Throughout this document, values are a machine-learned model's estimates of what the named functional would produce, not calculations or measurements. Some random noise has been added.

Checked the surrogate DFT-HSE06 binding energy E$_{b}$ for neutral pair from neutral constituents (energy released on pairing) for Mg on Ge's site next to interstitial Zr in rutile GeO2 (P42/mnm) and got 7.4 eV.
Applied to a bismuth dopant on an oxygen site paired with a silver dopant on a hafnium site (Bi(O)–Ag(Hf)) in ordered Hf0.5Zr0.5O2 (Pc, No. 7, an ordered alloy), surrogate DFT-HSE06 gives the binding energy Eb (energy released on pairing) for neutral pair from neutral constituents as 5.8 eV.
The binding energy (neutral defects, energy released on pairing) for Y replacing B neighboring interstitial Ru in cubic boron arsenide (No. 216), according to surrogate DFT-HSE06, is 1.7 eV.
The Eb (energy released on pairing) for neutral defects that surrogate DFT-HSE06 assigns to the (Znᵢ + Sb_As) complex in CuAu-I ordered InGaAs₂ (alloy with ordered site occupancy) is 0.3 eV.
Property: complex binding energy (neutral pair from neutral constituents, positive if bound); system: a Cl–Pt defect pair (Clᵢ–Ptᵢ) in alpha-Al₂O₃; surrogate DFT-HSE06 value: 5.8 eV.
For the titanium–fluorine complex (Ti_i–F_O) in HfO4Si (#141), we find the surrogate DFT-HSE06 binding energy (neutral defects, energy released on pairing) to be -0.61 eV.
The table lists the surrogate DFT-HSE06 binding energy Eb (> 0 is attractive) for neutral defects for a v(O)-Co(Zn) pair in wurtzite zinc(II) oxide as 0.8 eV.
If you need the E_bind for neutral pair from neutral constituents (isolated defects minus complex) for a pair made of a substitutional phosphorus impurity at the oxygen site and a substitutional cobalt impurity at the cerium site in fluorite CeO₂, surrogate DFT-HSE06 gives 5.47 eV.
